Rough figures, taken from calculations and perturbed at random.

Next is Al0.125Ga0.875As/In0.125Ga0.875As0.1875P0.8125 on GaAs(001), where approximate HSE06+SOC puts the band offset VBM(first layer) − VBM(second layer) at about 0.28 eV.
We consider a pair made of an aluminum-site vacancy and a germanium atom occupying an aluminum lattice site (V_Al–Ge_Al) in α-Al2O3 (remark: Ge_Al–v_Al(+2) can rearrange into a lower defect; the host may rearrange around Ge_Al–v_Al(+2); Ge_Al–v_Al can rearrange into a lower defect), for which the approximate HSE06 E_CBM - E(2+/+) is about 8.06 eV.
Approximate r²SCAN with HSE06 band edges predicts the hole barrier height for NiZn on β-Ga2O3(-201) (remark: this method failed its lab check) to be about 3.3 eV.
As for migration of the iron interstitial in diamond-cubic C (charge state 0, unpaired electrons: 2), the migration barrier for 3D percolation with approximate HSE06 comes out at 0.13 eV.
The table lists the approximate r²SCAN+rVV10 with HSE06 band edges electron barrier height for the Y2C3(100)/K2HgO2(001) contact (remark: this method failed a lab check: a barrier's change between two metals on one substrate) as 0.53 eV.
